At the ML-r²SCAN+U shifted to the HSE06 gap level, Ba3LaV2Ta2O12 in P1 shows a direct-transition absorption coefficient α(589 nm) of 12.2 per μm.
According to ML-r²SCAN+rVV10 shifted to the HSE06 gap, Be1 C2 F6 O6 S2 in #148 has a direct-transition absorption coefficient α(589 nm) of 0.0 per μm.
At the ML-r²SCAN+U shifted to the HSE06 gap level, Hf1 O6 Rh1 Sc1 Ti1 in #146 shows a direct-transition absorption coefficient α(589 nm) of 0.0 per μm.
At the ML-r²SCAN+rVV10 shifted to the HSE06 gap level, Cl3 H1 Ir1 in #14 shows a direct-transition absorption coefficient α(589 nm) of 0.6 per μm.
According to ML-r²SCAN+U+rVV10 shifted to the HSE06 gap, the cadmium manganese chloride CdMnCl5 in #9 has a direct-transition absorption coefficient α(589 nm) of 0.1 per μm.
According to ML-r²SCAN+rVV10 shifted to the HSE06 gap, Au5 Br8 Cl8 P18 in #12 has a direct-transition absorption coefficient α(589 nm) of 2.2 per μm.
According to ML-r²SCAN+rVV10 shifted to the HSE06 gap, Cl1 H2 O2 Tb1 in #55 has a direct-transition absorption coefficient α(589 nm) of 0.0 per μm.
At the ML-r²SCAN+rVV10 shifted to the HSE06 gap level, Na3TaSe2S2 in Fmm2 shows a direct-transition absorption coefficient α(589 nm) of 0.0 per μm.
According to ML-r²SCAN shifted to the HSE06 gap, Bi9 Br4 Cs1 I2 K2 O12 in #2 has a direct-transition absorption coefficient α(589 nm) of 0.0 per μm.
According to ML-r²SCAN shifted to the HSE06 gap, the radium titanium thorium oxide Ra2TiThO6 in #4 has a direct-transition absorption coefficient α(589 nm) of 0.0 per μm.
According to ML-r²SCAN+U+rVV10 shifted to the HSE06 gap, InSi2O6 in C2/c has a direct-transition absorption coefficient α(589 nm) of 0.0 per μm.
According to ML-r²SCAN+rVV10 shifted to the HSE06 gap, the potassium samarium telluride KSmTe2 in #166 has a direct-transition absorption coefficient α(589 nm) of 0.0 per μm.
According to ML-r²SCAN+rVV10 shifted to the HSE06 gap, the cerium mercury bromide CeHgBr6 in #12 has a direct-transition absorption coefficient α(589 nm) of 0.0 per μm.
According to ML-r²SCAN shifted to the HSE06 gap, the strontium indium oxide Sr8In6O17 in #12 has a direct-transition absorption coefficient α(589 nm) of 0.0 per μm.
At the ML-r²SCAN shifted to the HSE06 gap level, In5 Pt4 Ra2 Te6 Y3 in #166 shows a direct-transition absorption coefficient α(589 nm) of 26.4 per μm.
At the ML-r²SCAN shifted to the HSE06 gap level, the nickel cerium neptunium oxide Ni2CeNpO6 in #62 shows a direct-transition absorption coefficient α(589 nm) of 0.1 per μm.